Machine-learning estimates for materials that may not exist (not simulated directly)

When CrPt14Te [P4/mmm, #123] is calculated with ML-r2SCAN, the plasma energy is 3.97 eV.

When MgIn3BiRh5 [P4/mmm] is calculated with ML-r2SCAN, the plasma energy is 3.94 eV.